These calculated values have been blurred a little, so none is exact

Crystal	Space group	System	Theory	Remark	Result
zinc telluride (ZnTe)	-	diffusion of interstitial sulfur, -2 charge state	approximate DFT (r2SCAN)	-	E_mig for 3D diffusion 0.72 eV
2H-molybdenum disulfide	-	oxygen–titanium defect pair (O_S–Ti_Mo)	approximate hybrid DFT (HSE06)	-	binding energy Eb for EF at midgap (> 0 is attractive) -0.03 eV
hexagonal boron nitride	-	diffusion of nitrogen-site arsenic via nitrogen vacancies, +1 charge state	approximate DFT (r2SCAN)	-	Em in the (0 0 1) plane 5.26 eV
corundum alumina	-	diffusion of interstitial gallium, +3 charge state	approximate DFT (r2SCAN)	-	E_mig for 3D diffusion 2.9 eV
4H-silicon carbide	P6₃mc	magnesium–carbon defect pair (Mg_Si–Cᵢ)	approximate hybrid DFT (HSE06)	Mg_Si–C_i can rearrange into a lower defect	binding energy Eb for Mg_Si′ + Cᵢ• -> (Mg_Si-Cᵢ)× (> 0 is attractive) 2.45 eV
cubic scandium oxide	-	zirconium–zirconium defect pair (Zr_Sc–Zr_Sc)	approximate hybrid DFT (HSE06)	-	acceptor ionization energy (-1/0) 5.71 eV
ordered zincblende GeSi	-	diffusion of interstitial cobalt, +1 charge state, unpaired electrons: 2	approximate hybrid DFT (HSE06)	-	E_mig for 3D diffusion 1.22 eV
InGaZnO4	P2/m	Si on Ga's site next to Zn on Ga's site, an ordered alloy	approximate hybrid DFT (HSE06)	-	binding energy Eb for neutral pair from neutral constituents (> 0 is attractive) 3.02 eV
monoclinic hafnium oxide	-	carbon–lutetium defect pair (C_O–Lu_Hf)	approximate hybrid DFT (HSE06)	the host may rearrange around C_O–Lu_Hf(+5); C_O–Lu_Hf(+5) may not be converged; the host may rearrange around C_O(+6); C_O(+6) may not be converged	binding energy Eb for C_O•••••• + Lu_Hf′ -> (C_O-Lu_Hf)••••• (> 0 is attractive) 1.58 eV
silver (Ag)	-	diffusion of interstitial helium	approximate DFT (r2SCAN)	-	E_mig for 3D diffusion 0.38 eV
ordered ferroelectric HZO	-	diffusion of interstitial palladium, neutral	approximate DFT (r2SCAN)	-	E_mig along [1 0 0] 0.99 eV
zircon (ZrSiO₄)	-	fluorine–nitrogen defect pair (F_O–N_O)	approximate hybrid DFT (HSE06)	-	donor ionization energy (0/+1) 4.59 eV